At the ML-r2SCAN level, Gd(OH)2Cl (Fddd) shows a static permittivity of 10.7. At the ML-r2SCAN+rVV10 level, BSeS (P-1) shows a static permittivity of 5.23.